Machine-learning estimates, not calculations

{"formula": "TiSi-terminated Mn5Si3-structured Ti₅Si₃(0001) with a Sn(100) overlayer", "xc": "surrogate r2SCAN+rVV10", "remark": "this method has passed no lab check, and failed one on pairs that react", "work of separation W_sep [J/m²]": 1.79}
{"formula": "Pm-3m TiRu(100) on Pm-3m ScAl3(100)", "xc": "surrogate r2SCAN+rVV10", "work of separation W_sep [J/m²]": 5.02}
{"formula": "Fm3̄m Pb(100) on Fd3̄m NdPt₂(110)", "xc": "surrogate r2SCAN+rVV10", "work of separation W_sep [J/m²]": 1.98}
{"formula": "P6/mmm CoSn(101̄0) on R3̄m RbNdSe₂(101̄1)", "xc": "surrogate r2SCAN+rVV10", "remark": "this method failed a lab check: work of separation", "work of separation W_sep [J/m²]": 0.78}
{"formula": "Pm3̄n Nb₃Te(111) on Pm3̄n W(111)", "xc": "surrogate r2SCAN+rVV10", "work of separation W_sep [J/m²]": 5.83}
{"formula": "I4̄3m Li₃NbO₄(110) on P4̄m2 AlGaAs₂(100) [zincblende (110)]", "xc": "surrogate r2SCAN+rVV10", "work of separation W_sep [J/m²]": 0.82}
{"formula": "I4̄ Zr₃Te(110) on P6₃/mmc Os(101̄0)", "xc": "surrogate r2SCAN+rVV10", "work of separation W_sep [J/m²]": 5.44}
{"formula": "Sn-terminated orthorhombic perovskite-structured CaSnO₃(010) with a NiAl(110) overlayer", "xc": "surrogate r2SCAN+rVV10", "remark": "this method failed a lab check: a work of adhesion's change between two substrates", "work of separation W_sep [J/m²]": 2.23}
{"formula": "P213 RhSi(111) on R-3m YOF(0001)", "xc": "surrogate r2SCAN+rVV10", "remark": "this method failed a lab check: work of separation", "work of separation W_sep [J/m²]": 0.78}
{"formula": "Fddd Ag₂SeO₄(001) on R3̄m B₆P(0001)", "xc": "surrogate r2SCAN+rVV10", "work of separation W_sep [J/m²]": 4.11}
{"formula": "Im3̄m Cr(100) on R3̄m CuGaO₂(112̄0)", "xc": "surrogate r2SCAN+rVV10", "remark": "this method failed a lab check: work of separation", "work of separation W_sep [J/m²]": 2.22}
{"formula": "P4̄3m Cu₃NbS₄(110) on R3̄ ZnSnF₆(011̄2)", "xc": "surrogate r2SCAN+rVV10", "work of separation W_sep [J/m²]": 0.54}
{"formula": "Fm-3m Co2MnSi(111) on C2/m In2Ge2O7(110)", "xc": "surrogate r2SCAN+rVV10", "remark": "this method failed a lab check: work of separation", "work of separation W_sep [J/m²]": 2.21}
{"formula": "R3̄m PtCoO₂(0001) on Pm3̄m SrHg(100)", "xc": "surrogate r2SCAN+rVV10", "work of separation W_sep [J/m²]": 4.6}
{"formula": "Pa3̄ PdSb₂(100) on P4/mmm MnGa(001)", "xc": "surrogate r2SCAN+rVV10", "work of separation W_sep [J/m²]": 2.36}
{"formula": "Fddd TiGe₂(010) on Fm3̄m TiC(100)", "xc": "surrogate r2SCAN+rVV10", "work of separation W_sep [J/m²]": 1.69}
{"formula": "P6₃/mmc Ru(101̄1) on I4₁/amd YPO₄(110)", "xc": "surrogate r2SCAN+rVV10", "remark": "this method failed a lab check: work of separation", "work of separation W_sep [J/m²]": 1.03}
{"formula": "Cmcm ZrSi₂(010) on Pnma Sr₂Ge(001)", "xc": "surrogate r2SCAN+rVV10", "remark": "this method failed a lab check: work of separation", "work of separation W_sep [J/m²]": 1.83}
{"formula": "P6/mmm FeSn(202̄1) on I4/mcm Fe₂B(001)", "xc": "surrogate r2SCAN+rVV10", "work of separation W_sep [J/m²]": 3.25}
{"formula": "Fd3̄m YIr₂(110) on Fm3̄m ThN(100)", "xc": "surrogate r2SCAN+rVV10", "work of separation W_sep [J/m²]": 3.49}
{"formula": "Y-terminated aluminium diboride-structured YB₂(112̄1) with a Cu(001) overlayer", "xc": "surrogate r2SCAN+rVV10", "remark": "this method has passed no lab check, and failed one on pairs that react", "work of separation W_sep [J/m²]": 2.73}
{"formula": "rutile-structured ZnF₂(100) with a Sb(0001) overlayer", "xc": "surrogate r2SCAN+rVV10", "remark": "this method has passed no lab check, and failed one on pairs that react", "work of separation W_sep [J/m²]": 0.27}
{"formula": "I4₁/amd Sn(101) on Fddd TiGe₂(001)", "xc": "surrogate r2SCAN+rVV10", "work of separation W_sep [J/m²]": 1.55}
{"formula": "Pm3̄m RbCaF₃(100) on F4̄3m ZnTe(110)", "xc": "surrogate r2SCAN+rVV10", "work of separation W_sep [J/m²]": 0.35}
{"formula": "Pnma NiSi(001) on Fm3̄m TbAs(100)", "xc": "surrogate r2SCAN+rVV10", "work of separation W_sep [J/m²]": 1.61}
{"formula": "Cmcm CrB(111) on P63mc GaN(10-10)", "xc": "surrogate r2SCAN+rVV10", "remark": "this method failed a lab check: work of separation", "work of separation W_sep [J/m²]": 2.29}
{"formula": "Cmcm ScSi(111) on P63/mmc Mg(10-10)", "xc": "surrogate r2SCAN+rVV10", "work of separation W_sep [J/m²]": 1.58}
{"formula": "Im-3m Fe(111) on Pm-3m MgPd(110)", "xc": "surrogate r2SCAN+rVV10", "work of separation W_sep [J/m²]": 2.5}
{"formula": "Cmcm ScSi(111) on I-42d CaGeN2(110)", "xc": "surrogate r2SCAN+rVV10", "remark": "this method failed a lab check: work of separation", "work of separation W_sep [J/m²]": 1.7}
{"formula": "Cmcm TiSi₂(001) on I4/mmm Ba₂PbO₄(110)", "xc": "surrogate r2SCAN+rVV10", "remark": "this method failed a lab check: work of separation", "work of separation W_sep [J/m²]": 2.29}
{"formula": "P6₃/mmc Dy(0001) on Pm3̄m TaIr₃(111)", "xc": "surrogate r2SCAN+rVV10", "work of separation W_sep [J/m²]": 4.25}
{"formula": "I4/mmm In(110) on P21/m MoTe2(001)", "xc": "surrogate r2SCAN+rVV10", "work of separation W_sep [J/m²]": 0.58}